Neither calculated nor measured, every value below is a machine-learned model's estimate of what the named method would find. Some random noise has been added.

Property: interfacial work of separation (both surfaces relaxed, impurity retained by the one that binds it more strongly); system: rock salt-type NbC(110) covered first with an amount of F equivalent to 1/2 ML and then with Au(111) (remark: not checked against measurements); ML-estimated r2SCAN value: 0.12 J/m².
For ZrSiO4 containing a single Li interstitial and an interstitial Au atom as nearest neighbours, we find the ML-estimated HSE06 neutral complex binding energy to be about 2.9 eV.
Here the relaxed work of separation (impurity left on the energetically preferred surface) for the Cu(001)/Mo2N(001) (anti-anatase structure) boundary decorated with an amount of N equivalent to 1/2 ML (remark: not checked against measurements) is given by ML-estimated r2SCAN as 1.0 J/m2.
The ML-estimated r2SCAN+rVV10 functional places the work of separation after relaxation for NiAl(110) bonded to aluminium diboride-type YB2(10-11) with Cl at a coverage of 0.25 ML in between (remark: this method has passed no lab check, and failed one on pairs that react) at 0.46 J/m².
The short answer is that the ML-estimated r2SCAN film-substrate work of separation (including relaxation, with the impurity remaining on the surface where it is more stable) for Co(0001) deposited over 4.1 atoms of Mn per square nanometre on AlN(10-10) (wurtzite structure) (remark: not checked against measurements) is 2.5 J/m2.
Applied to the first-neighbour pair formed by a single Mg atom replacing Mo and the Fe adatom in monolayer MoS2, ML-estimated HSE06 gives the neutral complex binding energy as about 2.49 eV.
With the ML-estimated r2SCAN functional, the work of adhesion (energy per area to part the interface into relaxed surfaces, leaving the impurity where the energy is lower) for Nb(110) on SrO-ended SrTiO3(001) (cubic perovskite structure) with 2.6e14 F atoms per square centimetre trapped beneath the film (remark: not checked against measurements) works out to about 0.5 J/m².
For reference, the ML-estimated r2SCAN minimum segregation energy (interface minus semiconductor interior, at the most favourable site) for one Sb atom in place of a host Ge atom located at the Ge(001)/V5Si3 boundary (remark: an idealized interface) is -0.89 eV.
Density functional theory with ML-estimated r2SCAN puts the dopant segregation energy (positive if the dopant prefers the semiconductor interior to every interface site) for a substitutional C atom at the boundary between Si(001) and a film of CoAl (CsCl type) (remark: an idealized interface) at -0.23 eV.
The predicted overall cluster binding energy (all species neutral, positive when more stable than the fully separated parts) for a cluster of one Mg and three As substituted next to a vacancy in germanium, using ML-estimated HSE06, is 6.53 eV.
For the N interstitial at the Na (bcc)/Si(001) interface (remark: an idealized interface), the segregation energy (minimum dopant energy over interface sites minus its energy within the semiconductor) expected from ML-estimated r2SCAN is -2.14 eV.
Method: ML-estimated HSE06; property: pairwise binding energy; structure: Si occupying one P site as a nearest neighbour of the Cu_i defect in zinc-blende GaP (remark: all defects neutral); value: 1.6 eV.
For the TiNi2Ga (relaxed from COD 1522461)/Ge(110) interface with one Mn atom in an interstitial position (remark: an idealized interface), we find the ML-estimated r2SCAN segregation energy (negative when the best interface site is more stable than a site inside the semiconductor) to be -2.6 eV.
The ML-estimated r2SCAN data give the minimum segregation energy (interface minus semiconductor interior, at the most favourable site) for interstitial W where Ag meets Ge(001) (remark: an idealized interface) as -1.8 eV.
The value we adopt for the ML-estimated r2SCAN relaxed work of adhesion of Cu(111)/Fe2P-type Pd2Si(0001) with 13.8 atoms/nm² of Ti between film and substrate (remark: not checked against measurements) is 3.5 J/m².
With ML-estimated r2SCAN, the dopant segregation energy (best interface site relative to the semiconductor interior, negative if the interface is preferred) for Ta at an interstitial site at the buried interface of VGe2-covered SiGe(001) (remark: an idealized interface) is about -2.7 eV.
